GaPt$_5$Zr$_6$ (space group Immm)
functional: ML-DFT (r2SCAN)
binding energy per atom relative to free atoms (SOC included): 6.1 eV atom⁻¹

Au3Cu on O-terminated diamond(001)
functional: ML-r²SCAN with HSE06 band edges
remark: this method failed a lab check
hole barrier height: 2.3 eV